monoclinic Yb₂FeRuO₆ [P2₁/c] was studied in ML-DFT-HSE06, where its estimated energy gap equals 0.91 eV. The (010) surface of Cu4S5Se [Pmmn] was studied in ML-DFT-r2SCAN, where its WF equals 5.48 eV. AlSb/In₀.₆₈₇₅Ga₀.₃₁₂₅P, coherently strained to (001)-oriented AlAs₀.₀₆₂₅Sb₀.₉₃₇₅ was studied in ML-HSE06 + SOC (remark: this method failed a lab check), where its valence band step from In₀.₆₈₇₅Ga₀.₃₁₂₅P to AlSb equals 0.24 eV. Within ML-r²SCAN with HSE06 band edges, a La₂Sn₅/Si(110) Schottky contact, with F segregation (remark: this method failed a lab check) is found to have an electron injection barrier of 0.58 eV. Within ML-DFT-PBEsol, a (001) slab of orthorhombic Zn₂Pd₂H [Cmce] is found to have a WF of 4.65 eV. glassy Al–Si–Hf–Ta–O (14.9 at.% Al, 12.1 at.% Si, 6.4 at.% Hf, 2.1 at.% Ta and 64.5 at.% O) was studied in ML-r²SCAN+rVV10 (remark: a learned potential made the glass), where its modulus of elasticity equals 105 GPa. Within ML-r²SCAN+rVV10, monoclinic Ba₃ZnCd₂As₃H₃ [P2₁/c] is found to have an E_f of -0.80 eV per atom. Within an ML model of the study of adsorption in HSE06 (starting from r²SCAN+rVV10's structures), a (111) slab of cubic BiSn₃Se₄ [Pm3̄m] is found to have a hybrid-DFT (HSE06) adsorption energy for *S of 0.15 eV. a cubic BaO(100)/SiO₂(100) (I4̄2d) stack was studied in ML-r²SCAN+rVV10 (remark: this method failed a lab check), where its work of separation per unit area equals 2.02 J m-2. Within ML-r²SCAN+rVV10 with HSE06 band edges, hexagonal Ti₂GaC(0001) deposited on trigonal CaZn₂P₂(0001) (remark: this method failed a lab check) is found to have an electron injection barrier of 0.50 eV. monoclinic TaNbFe₂O₈ [C2/m] was studied in ML-r²SCAN+U, where its G equals 91 GPa. a L12 NbIr₃(100)/cubic Mg₃NF₃(100) stack was studied in ML-r²SCAN+rVV10 (remark: this method failed a lab check), where its work of separation per unit area equals 1.93 J m-2.